Values estimated by a neural network for materials that may not exist (not calculations):

ML-r²SCAN+rVV10 with HSE06 band edges run on Fm-3m Mg2Sn(111) on Fm-3m MgS(100) finished: valence offset (film less substrate) = 3.04 eV
ML-r²SCAN+rVV10 with HSE06 band edges run on triclinic C16H16O5S (#2), N substituting for O (remark: further charges may be stable) finished: transition level above valence band (0/-1) = 2.68 eV
ML-r²SCAN+rVV10 run on ilmenite-structured ZnTiO3(10−14) covered by Al(111) (remark: this method failed a lab check) finished: work of separation = 1.25 J/m²
ML-r²SCAN run on orthorhombic Co2Ga5V4Zr5 (#55) finished: predicted band gap = 0.00 eV
ML-r²SCAN and HSE06 run on trigonal F6PdSn (#163) finished: static dielectric constant = 5.17
ML-r²SCAN+rVV10 run on two-layer FePS3 slab (remark: this method failed a lab check) finished: work of separation = 0.269 J/m²
ML-r²SCAN run on orthorhombic La2Sn (#62) finished: plasma energy in r2SCAN = 1.73 eV
ML-HSE06 run on triclinic Lu4O12Zr3 (#2) finished: predicted band gap = 5.91 eV
ML-r²SCAN run on Nb impurity in Ir at T = 600 K finished: free energy of segregation to grain boundaries = -0.33 eV
ML-r²SCAN+rVV10 with HSE06 band edges run on P-3m1 PtSe2(0001) contact on P-3m1 Mg3Sb2(10-11), lattice match 2 (remark: this method failed a lab check) finished: electron barrier = 0.70 eV
ML-r²SCAN with HSE06 band edges run on orthorhombic F4Sn (#43), native F interstitial (remark: further charges may be stable) finished: transition level above valence band (+1/0) = 1.69 eV
ML-r²SCAN run on Pb3Zn/HfSiO4 gate stack (remark: a learned potential made the glass) finished: unrelaxed work of separation = 0.18 J/m²
ML-r²SCAN run on orthorhombic Ba4Bi8Fe2Pd3Ru6Zn10 (#47) finished: predicted band gap = 0.00 eV
ML-r²SCAN+rVV10 run on tetragonal Li2S4SiSr (#121) finished: hole mass = 0.94 m_e
ML-r²SCAN+rVV10 run on two-layer GdOCl slab (remark: this method failed a lab check) finished: work of separation = 0.332 J/m²
ML-r²SCAN+rVV10 run on monoclinic Au3Cl8K3 (#15) finished: hole mass = 0.77 m_e
ML-r²SCAN with hybrid band edges run on amorphous Ba2Y2O5 on SiGe3 (remark: a learned potential made the glass; this method failed a lab check) finished: electron barrier = 1.81 eV
ML-r²SCAN+rVV10 run on 2L-TiCl3 (SG 151) (remark: this method failed a lab check) finished: work of separation = 0.187 J/m²
ML-r²SCAN+rVV10 run on trigonal BaSb4Te7 (#164) finished: bulk modulus = 30.8 GPa
ML-HSE06+D3 run on tetragonal AgCaCuS4Si (#82) finished: predicted band gap = 2.78 eV
ML-RPBE run on Ni3MnTe8 (C2/m), (15-1) surface finished: adsorption energy of H by RPBE = 0.40 eV
ML-r²SCAN run on HfZr3Bi2 (Cmmm) finished: formation energy = -0.30 eV per atom
ML-r²SCAN run on monoclinic MnS4Se2Ta4 (#10) finished: formation energy = -1.05 eV per atom
ML-r²SCAN run on monoclinic Ge2PbSe4Sn (#6) finished: electronic permittivity by r2SCAN = 13.8
an ML model of the study of a defect (r²SCAN+rVV10, against HSE06's band edges) run on monoclinic As3Mg2PSn2 (#5), Ge substituting for As (remark: further charges may be stable) finished: defect's formation energy in mid-gap, under the growth that favours it = 1.49 eV
ML-HSE06 on a learned potential's paths run on ZnAlCrS4 (P4122), Zn migration by the interstitial mechanism, charge: 1, path: the easiest finished: migration barrier = 0.45 eV
ML-RPBE run on tetragonal Al2O7Sm3 (#139), (0 0 1) facet finished: adsorption energy of C by RPBE = 3.98 eV
ML-r²SCAN+rVV10 run on Cmcm TiSi2(021)/R3m BSe(0001) interface (remark: this method failed a lab check) finished: work of separation = 0.29 J/m²
ML-r²SCAN with HSE06 band edges run on Au5Sn/ZnO(10-10) contact (remark: this method failed a lab check) finished: electron barrier = 0.02 eV
ML-r²SCAN run on amorphous SiO2/HfO2 with an oxide layer of 75% Po and 25% Pr (remark: a learned potential made the glass; this method failed a lab check; the HfO2 is largely crystalline) finished: threshold shift = -0.804 V
ML-r²SCAN+rVV10 with HSE06 band edges run on R-3m GeSb2Te4(0001) on top of P213 FeSi(110) finished: valence offset (film less substrate) = 0.49 eV
ML-RPBE run on monoclinic CaLiRhZn3 (#5), (0 0 1) facet finished: adsorption energy of H by RPBE = -0.24 eV